# Properties predicted by machine learning for known or invented materials (not simulated directly)

Q: What does ML-r2SCAN+rVV10 give for phosphorus-tellurium-selenium glass (12 at.% P, 55 at.% Te and 33 at.% Se) (remark: a learned potential made the glass)?
A: The dens. is 5.02 g/cm^3.

Task: estimate the ML-DFT-r2SCAN result for ScHf₄C₆ (scandium hafnium carbide) in I4/mmm.
Answer: ΔH_f -0.69 eV per atom

Q: What does ML-DFT-r2SCAN give for the (105) facet of Cu-Ta compound CuTa in I4/mmm?
A: The E_surf is 2.40 J m-2.

Task: estimate the ML-r2SCAN and r2SCAN+rVV10 result for CsSnSb (cesium tin antimonide) in P3m1.
Answer: low-frequency dielectric constant 13.3

Q: What does ML-r2SCANh give for Ga5P3Te3 in Pmm2?
A: The estimated VBM–CBM gap is 0.69 eV.

Task: estimate the ML-r2SCAN+rVV10 with HSE06 band edges result for single-layer h-BN on a NbS₂ electrode (remark: this method failed a lab check).
Answer: φ_Bn 3.93 eV

Task: estimate the ML-r2SCAN+rVV10 result for amorphous Si78La16N6 oxynitride with 37% N (remark: a learned potential made the glass).
Answer: elastic modulus (E) 118 GPa

Task: estimate the ML-DFT-r2SCAN result for the (10-17) surface of CsErS2 in R-3m.
Answer: E_surf 0.41 J m-2

Q: What does ML-r2SCAN+rVV10 with HSE06 band edges give for the CuZn(110)/YTaO₄(010) interface?
A: The φ_Bn is 1.19 eV.

Q: What does ML-DFT-r2SCAN give for the (22-43) facet of F₁₂LaSr₃TiZr₃ in R-3m?
A: The E_surf is 0.52 J m-2.

Q: What does ML-r2SCAN+rVV10 give for indium-tin-tellurium-selenium glass (13 at.% In, 4 at.% Sn, 62 at.% Te and 21 at.% Se) (remark: a learned potential made the glass)?
A: The elastic modulus (E) is 22.0 GPa.

Task: estimate the ML-r2SCAN+rVV10 with HSE06 band edges result for monolayer BiOI on Hf(10-10) (remark: this method failed a lab check).
Answer: φ_Bn -0.70 eV

Q: What does ML-DFT-r2SCAN give for K₃Cd₂ZnF₉ (potassium cadmium zinc fluoride) in P-3m1?
A: The hole mass is 1.31 m_e.

Q: What does an ML model of the study of adsorption in HSE06 (starting from r2SCAN's structures) give for the (1-30) surface of Gd3InO6 in P-1?
A: The OH adsorption energy (HSE06) is 1.23 eV.

Q: What does ML-DFT-r2SCAN give for the (101) facet of HfO₂₀Sb₄Sc₄Si in I4₁/a?
A: The ionization potential is 7.11 eV.

Q: What does ML-r2SCAN+rVV10 with HSE06 band edges give for the Mo(110)/LaInO₃(100) interface?
A: The φ_Bn is 0.76 eV.

Q: What does ML-HSE06 + SOC give for Al0.1875Ga0.8125As0.4375P0.5625/In0.5Al0.5As0.6875Sb0.3125 on Ge(110) (remark: this method failed a lab check)?
A: The valence band offset ΔE_v (positive if lower in In₀.₅Al₀.₅As₀.₆₈₇₅Sb₀.₃₁₂₅) is -0.77 eV.

Q: What does ML-DFT-r2SCAN give for amorphous Hf83Al15Zr2 oxide (remark: a learned potential made the glass)?
A: The zero-frequency dielectric constant is 17.9.

Q: What does ML-r2SCAN+rVV10 give for a film of trigonal BaMg₂Sb₂(0001) on hexagonal CrSb(10-11), fit 4 (remark: this method failed a lab check)?
A: The work of separation is 1.60 J m-2.

Task: estimate the ML-r2SCAN, quasi-harmonic to first order result for SrBeGe (strontium beryllium germanide) in P6₃/mmc.
Answer: average linear CTE at 300 K (r2SCAN) 12.3 ppm/K

Task: estimate the ML-DFT-r2SCAN result for Y₇Pt₂S₂ (yttrium platinum sulfide) in Imm2.
Answer: intrinsic resistivity at 300 K 141 μΩ cm

Task: estimate the ML model of a dielectric-dependent hybrid + SOC result for SrZrₓSn₁₋ₓO₃ (x = 0.25)/BiInO₃ on SrTiO₃(001) (remark: this method failed a lab check).
Answer: valence band offset ΔE_v (positive if lower in BiInO₃) -1.55 eV

Q: What does ML-DD-RSH-CAM give for Ba on In's site in LiBa2InSe4 in Cm (remark: further charges may be stable)?
A: The (0/-) acceptor level above the valence band is 0.91 eV.

Task: estimate the ML-DFT-r2SCAN result for CuNi4Sb2Au in Pmmn (remark: without LO-TO splitting).
Answer: maximum zone-center phonon frequency (no LO-TO splitting) 244 cm^-1